Within ML-r2SCAN, Fe19Si5B16 in P-4m2, no. 115 is found to have a density of 6.50 g/cm³.